Estimated by a model fitted to DFT

Formula; System; Theory; Pair binding energy at total charge +2 [eV]
monoclinic Ga2O3; O on Ga's site next to interstitial F; ML-estimated HSE06; 1.49